Surrogate-model predictions

W2C(101) (Pbcn) covered by CoPt(101) (P4/mmm) by estimated r2SCAN+rVV10 => work of separation 4.04 J/m²
CsAuCl3(112) (I4/mmm) covered by Sb(01-15) (R-3m) by estimated r2SCAN+rVV10 (remark: this method failed a lab check: work of separation) => work of separation 0.32 J/m²
MgAl2O4(110) (Fd-3m) covered by Nb(110) (Im-3m) by estimated r2SCAN+rVV10 (remark: this method failed a lab check: work of separation) => work of separation 1.97 J/m²
Au(001)–Ti-terminated Ti3SiC2(0001) interface by estimated r2SCAN+rVV10 (remark: this method has passed no lab check, and failed one on pairs that react) => work of separation 4.57 J/m²